Values estimated by a neural network (not first-principles results).

When the MoCu2S4 homobilayer is calculated with ML-r²SCAN+rVV10 (remark: this method failed a lab check), the work of adhesion (Wad) is 0.282 J/m^2.

When the WAg2Se4 homobilayer is calculated with ML-r²SCAN+rVV10 (remark: this method failed a lab check), the work of adhesion (Wad) is 0.280 J/m^2.

We ran ML-r²SCAN+rVV10 on the CuGaP2Se6 homobilayer (remark: this method failed a lab check) and found that its work of adhesion (Wad) is 0.279 J/m^2.

When the CoTeS3 homobilayer is calculated with ML-r²SCAN+rVV10 (remark: this method failed a lab check), the work of adhesion (Wad) is 0.452 J/m^2.

When the RbCaTeO3F3 homobilayer is calculated with ML-r²SCAN+rVV10 (remark: this method failed a lab check), the work of adhesion (Wad) is 0.342 J/m^2.

We ran ML-r²SCAN+rVV10 on the MgThBr6 homobilayer (remark: this method failed a lab check) and found that its work of adhesion (Wad) is 0.279 J/m^2.

We ran ML-r²SCAN+rVV10 on the ThNBr homobilayer (remark: this method failed a lab check) and found that its work of adhesion (Wad) is 0.368 J/m^2.

When the Sr3Si4O10(OH)2 homobilayer is calculated with ML-r²SCAN+rVV10 (remark: this method failed a lab check), the work of adhesion (Wad) is 0.327 J/m^2.